A fitted model's guesses:

ML-DFT-r2SCAN run on (100) NbK3O4 surface in I4/mmm finished: ionization potential = 3.64 eV
ML-DFT-r2SCAN run on (010) MnZn2F6 surface in C2/m finished: ionization potential = 6.11 eV
ML-r2SCAN+rVV10 run on (100) BSF surface in Pnma finished: ionization potential = 7.19 eV
ML-r2SCAN+rVV10 run on Sr3Zr2O7 in I4/mmm, (101) surface finished: ionization potential = 4.75 eV
ML-DFT-r2SCAN run on Al5P3Se3 in Pmm2, (100) surface finished: ionization potential = 5.81 eV
ML-DFT-r2SCAN run on Na3SbTe3 in P213, (100) surface finished: ionization potential = 4.93 eV
ML-DFT-r2SCAN run on Rb2Se (rubidium selenide) in Pnma, (011) facet finished: ionization potential = 2.79 eV
ML-r2SCAN+rVV10 run on BS in R-3m, (0001) surface finished: ionization potential = 5.70 eV